Provenance: each value below was estimated by a machine-learned model emulating the named method, and none was calculated or measured. Some random noise has been added.

For the In(101)/MoN(0001) (δ-MoN structure) interface after the addition of B at an areal density of 9.7 nm^-2 (remark: not checked against measurements), the relaxed work of adhesion at the estimated r2SCAN level of theory is 0.5 J/m².
The relaxed work of adhesion that estimated r2SCAN assigns to the interface between NiAl(110) and N-ended tungsten carbide-type TaN(10-12) containing S at a coverage of 0.46 ML (remark: not checked against measurements) is about 0.55 J/m2.
The estimated r2SCAN prediction for the relaxed separation energy per unit area of the Cu(001)/N-ended TaN(10-12) (tungsten carbide structure) interface after the addition of O at an areal density of 2.2 nm^-2 (remark: not checked against measurements) is 1.7 J/m².
Evaluating the relaxed separation work for Pd(001) on In2O3(110) (bixbyite structure) with 0.89 ML of B between them (remark: this method failed a lab check: a work of adhesion's change between two substrates) with estimated r2SCAN+rVV10 gives 2.11 J/m².
This section concerns ZnAl2O4(001) (spinel structure) coated with Rh(001), with a sheet density of 9.2e14 H atoms per cm² at the boundary (remark: not checked against measurements), whose work of separation (relaxed separated slabs minus the joined interface, per unit area, with the impurity on its preferred side) in estimated r2SCAN is 0.6 J/m2.
